Estimated by a model fitted to DFT

With surrogate HSE06, we obtain for a nearest-neighbor pair of interstitial H and a Ga atom occupying a N site in bulk hexagonal BN a binding energy with pair and constituents neutral of 2.98 eV.